Crystal	Space group	Theory	Remark	Highest Γ-point phonon frequency [cm⁻¹]
Rb9AsP2S12	C2/c, #15	ML-r2SCAN+rVV10	without LO-TO splitting	554